| crystal | space group | case | functional | remark | result |
|---|---|---|---|---|---|
| As2F22NaRbRh2 | C2/c | - | ML-r²SCAN | - | hole mass 39 m_0 |
| monolayer GeSe/TiS2 interface | - | - | ML-r2SCAN+rVV10 | - | unrelaxed interfacial cleavage energy 0.38 J/m2 |
| Sr2Mn2SiO8 | C2/m | - | ML-HSE | - | high-frequency relative permittivity 4.15 |
| (100) CuFeGe4In7 surface | I-4m2 | - | ML-GGA-PBEsol | - | E_vac − EF 4.27 eV |
| (100) pyrite-type CuTe2 surface | - | - | ML-r²SCAN | - | ionization potential 4.76 eV |
| Mo8O26Zr | P-1 | - | ML-HSE | - | high-frequency relative permittivity 4.94 |
| Lu3O7Sb | P1 | - | ML-HSE | - | estimated band gap 4.63 eV |
| C15H10CdO6 | P2/c | - | ML-HSE | - | estimated band gap 3.58 eV |
| BaZnSiO4 | P63 | (10-10) surface | ML-r²SCAN | - | ionization potential 5.27 eV |
| BaCuGdSe3 | Cmcm | - | ML-r2SCAN+rVV10 | without LO-TO splitting | highest-frequency Γ mode without LO–TO splitting 192 cm^-1 |
| (112) CaO4 surface | I4/mcm | from the bulk band edges | ML-HSE | - | ionization potential 6.56 eV |
| SrPtO3 | Cmcm | (130) surface, from the bulk band edges | ML-HSE | - | ionization potential 4.79 eV |
| R-3 In6WO12(12-3-1) on I-4 Cu2ZnSnS4(100) | - | - | ML-r2SCAN+rVV10 | this method failed a lab check | W_sep 0.93 J/m2 |
| monolayer HfSe2 on Ru(11-20) | - | - | ML-r2SCAN+rVV10 | - | unrelaxed interfacial cleavage energy 2.11 J/m2 |
| PbTiO3/BiGaO3 on PbHfO3(001) | - | - | an ML model of a dielectric-dependent hybrid+SOC | this method failed a lab check | valence band discontinuity ΔEv (positive if higher in PbTiO3) 0.23 eV |
| CrGaNi2Ti8 | P4/nmm | - | ML-r²SCAN | - | electron-phonon resistivity at 300 K 70 micro-ohm cm |
| PtZn2Zr3 | P4/mmm | - | ML-r²SCAN | - | compression modulus 130 GPa |
| monolayer ZrNCl/RhTe2 interface | - | - | ML-r2SCAN+rVV10 with HSE06 band edges | this method failed a lab check | Schottky barrier Φn 0.50 eV |
| CoMn10Pt7Re | R-3 | - | ML-r²SCAN | - | ħω_p 2.53 eV |
| YZr3N4 | I4mm | - | ML-HSE | - | estimated band gap 0.00 eV |
| K3OI(100) [Pm-3m]/MgIn2S4(100) [Fd-3m] junction | - | - | ML-r2SCAN+rVV10 with HSE06 band edges | - | valence band discontinuity ΔEv (positive if higher in K3OI) 1.27 eV |
| B6O15Tm4 | C2/c | - | ML-HSE | 4f levels left out | estimated band gap 7.38 eV |
| Al | - | Si at infinite dilution | ML-r²SCAN | - | enthalpy of dissolution of the solute from its elemental form 0.66 eV |
| AlBa3CoGe2 | Imm2 | - | ML-r²SCAN | - | G 16.3 GPa |
| interface of AgNbO3 with PbTiO3 grown on Ba0.5Pb0.5Zr0.5Ge0.5O3(001) | - | - | an ML model of a dielectric-dependent hybrid+SOC | this method failed a lab check | valence band discontinuity ΔEv (positive if higher in AgNbO3) -0.26 eV |
| Ba2MgF6 | P21/c | - | ML-r2SCAN and HSE06 | - | low-frequency dielectric constant 9.2 |
| FeP2(101) [Pnnm]/HfSe2(0001) [P-3m1] junction | - | - | ML-r2SCAN+rVV10 with HSE06 band edges | - | valence band discontinuity ΔEv (positive if higher in FeP2) -0.01 eV |
| crystalline Mo3AlC4 deposited on a-HfSiO4 | - | - | ML-r²SCAN | a learned potential made the glass | work of separation with slabs frozen at the interface geometry 1.15 J/m2 |
| AuIn6Sr2 | P-3m1 | - | ML-r²SCAN | - | estimated band gap 0.00 eV |
| melt-quenched amorphous Ta-Zr-Al-Ba-O (cation ratio Ta:Zr:Al:Ba = 65:17:12:6) | - | - | ML-r2SCAN with HSE06's shift | a learned potential made the glass; this method failed a lab check | estimated optical band gap (Tauc) 4.79 eV |
| K7O37Rb7Sb12 | R3 | - | ML-DFT-LDA | - | G 35.8 GPa |
| SrCdHf2O6 | Pmn21 | Rh on Hf's site | ML-HSE | further charges may be stable | (+/0) defect level above the top of the valence band 0.98 eV |